According to ML-r²SCAN, the (1-11) surface of AgBe2InTe4 in P1 has a valence band maximum below the vacuum level of 5.40 eV.
According to ML-r²SCAN, a (10-11)-oriented CuSc₄S₂ surface in R-3m has a work function of 3.06 eV.
According to ML-DD-RSH-CAM, Sc_Nd in Nd₄Na₅Si₄O₁₆F in I-4 (remark: further charges may be stable; 4f levels left out) has a (0/−1) CTL above the VBM of 7.43 eV.
At the ML-HSE06 with spin–orbit coupling level, Al0.9375Ga0.0625As/AlAs0.75P0.25 on AlAs(001) (remark: this method failed a lab check) shows a valence band discontinuity ΔEv (positive if higher in Al₀.₉₃₇₅Ga₀.₀₆₂₅As) of 0.12 eV.
At the ML-r²SCAN level, Hf₂CoGePRh in P2₁/m shows a G of 100 GPa.
At the ML-HSE level, a (111)-oriented WSr₂O₅ surface in Cmcm (from the bulk band edges) shows a valence band maximum below the vacuum level of 6.26 eV.
At the ML-r²SCAN+rVV10 level, B₁₄H₁₈Cl₄MoN₂ in C2/m shows an average electron effective mass of 8.7 m0.
At the ML-HSE level, the (010) surface of Li2SnTeS2 in Cmc21 (from the bulk band edges) shows a valence band maximum below the vacuum level of 6.26 eV.
According to ML-r²SCAN, the (110) surface of CuCd2InS4 in I-42m has a surface energy per unit area of 0.50 J m⁻².
At the ML-r²SCAN level, a (010)-oriented Zn₃TeS₂ surface in Cc shows a valence band maximum below the vacuum level of 5.90 eV.
At the ML-HSE level, a (100)-oriented SnO surface in Pnma (from the bulk band edges) shows a valence band maximum below the vacuum level of 5.04 eV.
According to ML-HSE, CaZn2P3O9F3 in P-1 has an estimated band gap of 6.72 eV.